Compound & Symmetry & Case & Functional & Remark & Result \\
\hline
Ba(IO3)2 & C2 & - & ML-r²SCAN & - & electron polaron mass 5.4 m_e \\
tetragonal Ca$_2$Mn$_7$B$_8$ & P4$_2$/m, #84 & - & ML-r²SCAN & - & daylight through a 10 nm film 25.0 % \\
rhombohedral Th$_2$Ni$_{11}$Zn$_6$ & R$\bar{3}$m, #166 & - & ML-r²SCAN & - & reflectance (450 nm) 54.3 % \\
monoclinic KSb & P2$_1$/c, #14 & Se$_{Sb}$ defect & ML-r2SCAN+rVV10 with HSE06 band edges & further charges may be stable & transition level below conduction band (+1/0) 0.68 eV \\
rhombohedral Lu$_6$WO$_{12}$ & R$\bar{3}$, #148 & Lu$_{W}$ defect, in the growth that favours it most & ML-r2SCAN+rVV10 with HSE06 band edges & further charges may be stable & formation energy with Fermi level at valence band top (charge +1) 4.04 eV \\
Rb2S & P-62m & - & ML-r2SCAN+rVV10 & - & density 3.29 g/cm³ \\
tetragonal Mg$_3$In$_4$Sn$_2$Pd$_2$Rh$_2$ & P4/nmm, #129 & - & ML-r²SCAN & - & interband ε2 (5 eV) 6.07 \\
orthorhombic AcCa$_3$C$_4$ & Cmmm, #65 & - & ML-r²SCAN & - & Young's modulus 72 GPa \\
orthorhombic V$_4$Mo$_3$Ir & Pmmm, #47 & - & ML-r²SCAN & - & resistivity times mean free path 9.8 ×10⁻¹⁶ Ω m² \\
rhombohedral NdY$_4$Fe$_2$CoO$_{12}$ & R32, #155 & - & ML-r2SCAN+U & - & elastic constant (C33) 254 GPa \\
hexagonal zinc(II) sulfate & P6$_4$22, #181 & - & ML-HSE & - & predicted band gap with spin-orbit coupling 6.43 eV \\
monoclinic Pt(TeS$_3$)$_2$ & P2$_1$/c, #14 & - & ML-HSE & - & electronic polarisability 41.5 Å³ per formula unit \\
Hf3Zr3O10Te2 & Pc & - & ML-r²SCAN & - & density 7.77 g/cm³ \\
Co2Pt5Cu2 & P-3m1 & - & ML-r²SCAN & - & absorption of a small sphere in water (700 to 1350 nm) 2.88 μm²/μm³ \\
Cs2Mg3GeP4 & Ibam & - & ML-r2SCAN+rVV10 & - & cohesive energy 3.20 eV/atom \\
tetragonal Zr$_3$AlIr$_2$ & P4/mmm, #123 & - & ML-r²SCAN & - & resistivity times mean free path along best axis 11.0 ×10⁻¹⁶ Ω m² \\
rhombohedral cesium hexachlorotellurate(IV) & R3m, #160 & - & ML-r2SCAN+rVV10 shifted to the HSE06 gap & - & refractive index at long wavelengths 1.95 \\
hexagonal CsAu$_2$ & P6$_3$/mmc, #194 & - & ML-r²SCAN & - & width of hyperbolic range 0.416 eV \\
monoclinic VNi$_4$O & C2/m, #12 & - & ML-r²SCAN & - & interband ε2 (1.5 eV) 36.7 \\
YZn4NiAgS9 & P-1 & - & ML-r2SCAN + spin-orbit coupling & - & valence spin splitting coefficient α 0.0000 eV Å \\
orthorhombic Zn$_2$Ag$_4$Sn & Immm, #71 & - & ML-r²SCAN & - & elastic constant (C11) 116 GPa \\
rhombohedral NaSr$_3$NpO$_6$ & R$\bar{3}$c, #167 & - & ML-r²SCAN & - & hole density of states mass 12.1 m_e \\
La3Mg9Ni3Ge6Pt2 & Pmn21 & - & ML-r²SCAN & - & interband ε2 (1.5 eV) 21.0 \\
Ba2EuCu2GaO7 & Ima2 & - & ML-r2SCAN+U & - & volume 14.0 Å³ per atom \\